Within ML-r²SCAN, Nb2Sb2AsO6F8 [Pnma] is found to have an electron effective mass of 7 mₑ.
MoTc₂Sn [P4/mmm, no. 123] was studied in ML-GGA-PBEsol, where its bulk modulus B_0 equals 245 GPa.
amorphous Ta₀.₄₂Y₀.₃₄Zr₀.₂₄O₂.₀₄ was studied in ML-r²SCAN with HSE06's shift (remark: a learned potential made the glass; this method failed a lab check), where its predicted Tauc gap energy E_T equals 4.9 eV.
Within ML-r²SCAN, YMgAlGaNi3 [P4mm] is found to have an intraband plasma frequency of 5.0 eV.
SrRh₃Ga₂ [P6/mmm, no. 191] was studied in ML-r²SCAN, where its bulk modulus B_0 equals 136 GPa.
amorphous La₀.₄₇Si₀.₃₉Mg₀.₁₄O₁.₆₃ was studied in an ML model of a learned potential, where its density equals 4.6 g/cm3.
Within ML-r²SCAN, KRaYWO₆ [F4̄3m, no. 216] (temperature: 300) is found to have a directionally averaged lattice thermal conductivity κ_l at room temperature for a monoisotopic composition (Peierls–Boltzmann equation, r2SCAN) of 4 W m⁻¹ K⁻¹.
AgZn2GaSe4 [Pmma] was studied in ML-r²SCAN+rVV10, where its directionally averaged lattice thermal conductivity κ_l at room temperature for a monoisotopic composition (Peierls–Boltzmann equation, r2SCAN) equals 2.0 W m⁻¹ K⁻¹.
Within ML-r²SCAN, ThCu₄In [F4̄3m, no. 216] is found to have a bulk modulus B_0 of 123 GPa.
Within ML-HSE, Bi₃PSe₃ [P2₁/m, no. 11] is found to have a predicted bandgap energy of 0.5 eV.
Ti₂TaRu₃ [P4/mmm, no. 123] was studied in ML-r²SCAN, where its intraband plasma frequency equals 4.2 eV.
The (001) surface of GeO2 [Pnma] was studied in ML-r²SCAN, where its ionisation energy equals 8.2 eV.
Within ML-r²SCAN+rVV10, Au(111) on Nb2O5(111) (B-type pentoxide structure) (remark: this method failed a lab check) is found to have an interfacial cleavage energy of 0.5 J/m².
Within ML-r²SCAN, the amorphous SiO₂/HfO₂ interface modified by an oxide layer of 75 at.% Lu and 25 at.% Ti on a cation basis (remark: a learned potential made the glass; this method failed a lab check; the HfO2 is largely crystalline) is found to have a ΔV_th of -0.15 V.
Within an ML model of a learned potential, amorphous S21Ge19Te44Se16 is found to have a density of 4.5 g/cm3.
amorphous Ti₀.₆Ta₀.₄O₂.₂ was studied in ML-r²SCAN (remark: a learned potential made the glass), where its static dielectric constant equals 25.